Learned estimates of DFT results for materials that may not exist

formula	method	remark	formation energy [eV/atom]
non-crystalline Hf0.37Si0.33La0.24Ta0.06O1.91	ML-r2SCAN+rVV10	a learned potential made the glass	-3.46
non-crystalline N2Si93Zr5 (2.272 g/cc)	ML-r2SCAN+rVV10	a learned potential made the glass	0.17